Estimates from a network trained on simulations for materials that may not exist.

Task: estimate the ML-r²SCAN result for Hf2Zn7Ru2Au (Cm).
Answer: intraband plasma frequency 3.15 eV

Q: What does ML-r²SCAN give for the (100) surface plane of CaY3O2Se2 (C2/m)?
A: The work function φ is 2.95 eV.

Task: estimate the ML-r²SCAN result for Na3Ce3SeS8 (R-3m).
Answer: effective mass of electrons 25.6 m_e

Q: What does ML-r²SCAN give for a-SiO2/a-HfO2 (oxide layer: 50% P + 50% Sc) (remark: a learned potential made the glass; this method failed a lab check; the HfO2 is largely crystalline)?
A: The ΔV_th is -0.279 V.

Q: What does ML-r²SCAN give for the (100) surface plane of Ag2InAlTe4 (I-4)?
A: The surface energy σ is 0.48 J m⁻².

Task: estimate the ML-HSE result for HfSi2O6 (P21/c).
Answer: enthalpy of formation -3.14 eV/atom

Q: What does ML-r2SCAN with HSE06 band edges give for Al_Ge in magnesium metagermanate (MgGeO3) (C2/c) (remark: further charges may be stable)?
A: The (1-/0) acceptor level above the valence band is 1.38 eV.

Task: estimate the ML-HSE result for Sb4SeS (Immm).
Answer: estimated E_gap 0.00 eV

Q: What does ML-r²SCAN give for amorphous SiO2/HfO2 with an oxide layer of Pb (remark: a learned potential made the glass; this method failed a lab check; the HfO2 is largely crystalline)?
A: The ΔV_th is -0.914 V.

Task: estimate the ML-HSE result for LaSc2As3 (P-3m1).
Answer: estimated E_gap 0.00 eV

Q: What does ML-HSE give for interstitial O in Ba3Nb2O2(PO4)4 (P-1) (remark: further charges may be stable)?
A: The (0/1+) donor level above the valence band is 1.33 eV.

Q: What does ML-r2SCAN+rVV10 give for P-6m2 WC(10-10)/P4/mbm Ta3B2(100) (remark: this method failed a lab check)?
A: The separation work is 5.25 J m⁻².

Task: estimate the ML-r2SCAN with HSE06 band edges result for Co_Zn in Cd3ZnS4 (P-43m) (at the chemical potential limit most favorable to the defect) (remark: further charges may be stable).
Answer: midgap formation energy 0.10 eV

Q: What does ML-r²SCAN give for Sr2ZnCu3I9 (P2_1)?
A: The effective mass of electrons is 0.53 m_e.

Task: estimate the ML-r²SCAN result for Rb6Li4Ta4Te2Se2O7 (Pna2_1) (remark: without LO-TO splitting).
Answer: highest optical phonon frequency at Γ 874 cm^-1

Task: estimate the ML-r2SCAN+rVV10 result for Tl3Bi3Se4O2 (P-1) (remark: without LO-TO splitting).
Answer: highest optical phonon frequency at Γ 479 cm^-1